Approximate values from a learned model for possibly hypothetical materials:

Ca2BiVO6 in Cmc21, Pb on Bi's site / ML-r2SCAN with HSE06 band edges (remark: further charges may be stable) / (1−/0) defect level above the top of the valence band 1.43 eV
a-LaO0.766N0.49 / ML-r2SCAN+rVV10 (remark: a learned potential made the glass) / density (d) 6.03 g/cc
Sn3PdSr2 in Cm, no. 8 / ML-r2SCAN, from the Fermi surface / average Drude plasma frequency 2.86 eV
CoSi2(111) deposited on Ca4As2O(001) / ML-r2SCAN+rVV10 with HSE06 band edges (remark: this method failed a lab check) / φ_Bn 0.75 eV
Zr(0001)/anti-CdI2-structured Ta2C(0001) / ML-r2SCAN+rVV10 (remark: this method failed a lab check) / ideal work of separation 4.50 J m-2
Sb4N2Se3 in P-3m1, no. 164 / ML-r2SCAN+rVV10 / estimated bandgap energy 0.06 eV
In4Tl3Br8Cl2F3 in P63/mmc, no. 194 / ML-HSE06 / estimated bandgap energy 3.47 eV
CsGaSiBiNO8 in P-1, no. 2 / ML-r²SCAN / hole effective mass m_h* 8.2 m_0
interface of In0.0625Ga0.9375N with In0.375Ga0.625N, strained to GaN (0001) / ML-HSE06 + SOC (remark: this method failed a lab check) / valence band offset ΔE_v (positive if lower in In0.375Ga0.625N) -0.33 eV
InGaSb4 in F222 / ML-r2SCAN+rVV10 / estimated bandgap energy 0.00 eV
Fm-3m CaF2(111) on P-31m BaSb2O6(11-20) / ML-r2SCAN+rVV10 with HSE06 band edges / valence band offset ΔE_v (positive if lower in BaSb2O6) -1.56 eV
Fe3PoGeMo2C in P-6m2, no. 187, Po_Fe–Fe_Po double antisite, charge: 0 / ML-r²SCAN / close anti-site pair energy 3.74 eV
a-Mg22Sb16Te59Se3 / ML-r2SCAN+rVV10 (remark: a learned potential made the glass) / elastic modulus 25.6 GPa
amorphous 40.8Ta2O5–35.2TiO2–23.9PbO (mol%) / ML-r2SCAN with HSE06's shift (remark: a learned potential made the glass; this method failed a lab check) / estimated Tauc gap energy E_T 4.16 eV
Tm3Sc3Si2B8Mo2Au3 in P-6m2, no. 187 / ML-r²SCAN / ΔE_f -0.74 eV/atom
ML SnO supported on RuO2(110) / ML-r2SCAN+rVV10 with HSE06 band edges (remark: this method failed a lab check) / φ_Bn 2.32 eV
Ba2BiSbO6(10-11) on ZrS2(0001) / ML-r2SCAN+rVV10 with HSE06 band edges / valence band offset ΔE_v (positive if lower in ZrS2) 1.14 eV
MgPd on InGaAs2(110) / ML-r²SCAN / interface energy E_int 0.57 J m-2
Ca2BiO6As in Cmc21, no. 36, point defect Cl_O / ML-DD-RSH-CAM (remark: further charges may be stable) / (0/1+) defect level above the top of the valence band 4.09 eV
R-3m PtCoO2(0001) on P2/c LuTaO4(010) / ML-r2SCAN+rVV10 (remark: this method failed a lab check) / ideal work of separation 2.47 J m-2
Al2Ca3P4(1 1 0) surface in C2/c, no. 15, from the bulk band edges / ML-HSE06 / ionization potential 4.12 eV
CdZn3Te2S2 in P42, no. 77 / ML-r2SCAN+rVV10 / hole effective mass m_h* 0.57 m_0
amorphous Si88Ir9B3 oxynitride with 32% N / ML-r²SCAN (remark: a learned potential made the glass) / DC dielectric constant 5.71
ML antimonene supported on Pd(100) / ML-r2SCAN+rVV10 / W_ad (unrelaxed) 2.37 J m-2